- Be4SeTe3 [P-4m2], As atom occupying a Se lattice site: an ML model of the study of a defect (r2SCAN, against HSE06's band edges) (remark: further charges may be stable) defect formation energy (DFE) with E_F at the center of the band gap, under defect-favoring growth conditions -0.15 eV